KAg2SbSe4 (P21), K on Sb's site by ML-DD-RSH-CAM (remark: further charges may be stable) → (0/+) CTL above the VBM 0.29 eV
trigonal Sr₂Cu₂Pb₃Se₄N₂(101̄2) surface (P3̄m1, trigonal), from the bulk band edges by ML-HSE → ionization potential 4.47 eV
amorphous SiO₂/HfO₂ gate stack with 75% La–25% Na oxide dipole layer by ML-r²SCAN (remark: a learned potential made the glass; this method failed a lab check; the HfO2 is largely crystalline) → gate threshold voltage shift -0.968 V
Ga2O(PO4) (P-1) by ML-r²SCAN → formation energy -2.17 eV/atom
C12H17BrFNO (P21) by ML-r²SCAN+rVV10 → CBM effective mass 6.0 m_e
monoclinic Hf₃GeN₂(201) surface (C2/m, monoclinic) by ML-r²SCAN → work function φ 3.60 eV
orthorhombic EuF₂(001) surface (Pnma, orthorhombic), from the bulk band edges by ML-r²SCAN+rVV10 → ionization potential 2.63 eV
lead(111)/TiO2-terminated strontium titanate (001) interface by ML-r²SCAN+rVV10 with HSE06 band edges → Φ_Bn 0.28 eV
trigonal CaCd₂Sb₂(0001)/cubic magnesium sulfide (100), fit 2 by ML-r²SCAN+rVV10 with HSE06 band edges → VBM of the film relative to the substrate 2.36 eV
CaMo3F20 (I222) by ML-HSE → estimated E_gap 5.27 eV
orthorhombic Ba₂Zn₃Bi₄(110) surface (Cmce, orthorhombic) by ML-r²SCAN → specific surface energy 0.42 J/m2
amorphous Mo36Hf30Mg19La15 oxide by ML-r²SCAN (remark: a learned potential made the glass) → static relative permittivity ε_r 16.5
HgZnBr4 (Cmcm) by ML-HSE → estimated E_gap 2.84 eV
tetragonal Y₂MgCIn (P4/mmm, tetragonal) by ML-r²SCAN → shear modulus 55 GPa
monoclinic Zr₄IrC₃ (C2/c, monoclinic) by ML-r²SCAN → bulk modulus B_0 198 GPa
cubic cesium tellurium chloride (110)/monoclinic lanthanum vanadate (010), fit 2 by ML-r²SCAN+rVV10 with HSE06 band edges → VBM of the film relative to the substrate 0.92 eV